Estimated by a model fitted to DFT

α-Al2O3, Re_Al-Li_i pair
functional: estimated HSE06
remark: shallow levels aren't counted
energy of the +5/+4 transition above the valence band top: 0.47 eV

α-quartz SiO2, gallium replacing a silicon atom next to a sodium atom occupying a silicon site
functional: ML-estimated HSE06
remark: shallow levels aren't counted
transition level above valence band (-2/-3): 4.38 eV

4H-SiC, oxygen replacing a carbon atom beside substitutional fluorine on the carbon sublattice
functional: ML-HSE06
remark: shallow levels aren't counted
+2/+1 level, VBM-referenced: 1.56 eV

Hf0.5Zr0.5O2 in hafnia's polar orthorhombic form, with Hf and Zr in alternate (001) planes, nearest-neighbor pair of an O_i interstitial and a Fe_Zr substitution
functional: ML-estimated HSE06
remark: shallow levels aren't counted
+3/+2 level relative to the VBM: 0.44 eV

monoclinic HfO2, B on Hf's site next to a vacancy of Hf
functional: estimated HSE06
remark: shallow levels aren't counted
(-3/-5) level measured from the valence band maximum: 2.39 eV

monoclinic ZrO2, Cd_Zr-Cu_i complex
functional: ML-predicted HSE06
remark: shallow levels aren't counted
+3/+1 level relative to the VBM: 0.47 eV

zinc-blende GaAs, Mn on Ga's site next to interstitial N
functional: ML-estimated HSE06
remark: shallow levels aren't counted
transition level above valence band (0/-1): 0.48 eV